Estimates for ideal, clean interfaces

I4/mmm NbGa3(001) on P4/mmm FePt(001) | surrogate r2SCAN+rVV10 | work of separation 5.16 J m-2
film of P2_1/c Ca3WO6(001) on R-3m NaErS2(10-14) | surrogate r2SCAN+rVV10 | work of separation 1.36 J m-2
film of Fm-3m Au(100) on Imma BaPbO3(121) | surrogate r2SCAN+rVV10 (remark: this method failed a lab check: work of separation) | work of separation 1.32 J m-2
Ta(110)/TiO2-terminated BaTiO3(001) interface | surrogate r2SCAN+rVV10 (remark: this method failed a lab check: a work of adhesion's change between two substrates) | work of separation 3.13 J m-2
film of P4/mmm CuAu(001) on I-42d CdSnAs2(110) | surrogate r2SCAN+rVV10 (remark: this method failed a lab check: work of separation) | work of separation 1.98 J m-2
CuZn(110)/ZrSi(210) interface | surrogate r2SCAN+rVV10 (remark: this method has passed no lab check, and failed one on pairs that react) | work of separation 2.64 J m-2
P-62m TaN(11-20) on I4/mcm W5Si3(110) | surrogate r2SCAN+rVV10 | work of separation 2.98 J m-2
film of Pm-3m ScPt3(111) on P-6m2 MoP(0001) | surrogate r2SCAN+rVV10 | work of separation 4.58 J m-2
film of P4_2/mnm MoO2(101) on I4/mmm Hf3Te2(001) | surrogate r2SCAN+rVV10 | work of separation 0.62 J m-2
film of P6_3/mmc Tl(10-11) on Pnma FeB(110) | surrogate r2SCAN+rVV10 | work of separation 1.34 J m-2
film of P-3m1 Ta2C(10-10) on P6_3/mcm Hf5Si3(0001) | surrogate r2SCAN+rVV10 | work of separation 4.95 J m-2
film of P6_3/mmc InSe(0001) on P-3m1 La2O2Se(0001) | surrogate r2SCAN+rVV10 | work of separation 0.43 J m-2
Pm-3m ScPt3(110) on P213 PdGa(110) | surrogate r2SCAN+rVV10 | work of separation 4.1 J m-2
film of P-6m2 ZrTe(10-11) on F-43m GaSb(110) | surrogate r2SCAN+rVV10 (remark: this method failed a lab check: work of separation) | work of separation 1.56 J m-2
film of Cmcm YGe(010) on P-3m1 Ni2In3(10-10) | surrogate r2SCAN+rVV10 | work of separation 2.67 J m-2
film of P6_3/mcm Zr5Si3(0001) on I4/mmm Na2HgO2(110) | surrogate r2SCAN+rVV10 (remark: this method failed a lab check: work of separation) | work of separation 3.16 J m-2
film of P6_3/mmc AuSn(0001) on R-3m TlBiTe2(0001) | surrogate r2SCAN+rVV10 (remark: this method failed a lab check: work of separation) | work of separation 0.47 J m-2
film of P6/mmm TaB2(10-12) on I4/mmm Cs2HgO2(001) | surrogate r2SCAN+rVV10 (remark: this method failed a lab check: work of separation) | work of separation 0.56 J m-2
film of Cmcm HfGe2(021) on P-62m SrAs(10-10) | surrogate r2SCAN+rVV10 (remark: this method failed a lab check: work of separation) | work of separation 1.22 J m-2
P-3m1 SrMg2As2(0001) on P21/m HfSe3(101) | surrogate r2SCAN+rVV10 | work of separation 0.65 J m-2
Pnma PdGe(011) on R-3m NaInSe2(01-12) | surrogate r2SCAN+rVV10 (remark: this method failed a lab check: work of separation) | work of separation 0.57 J m-2
film of P6_3/mmc Co(0001) on Cmcm YSi(001) | surrogate r2SCAN+rVV10 | work of separation 2.79 J m-2
film of P4/mbm Nb3Si2(100) on P6_3/m Nb3S4(10-10) | surrogate r2SCAN+rVV10 | work of separation 2.99 J m-2
film of P4/nmm HfSiS(001) on Fm-3m VH2(110) | surrogate r2SCAN+rVV10 | work of separation 1.14 J m-2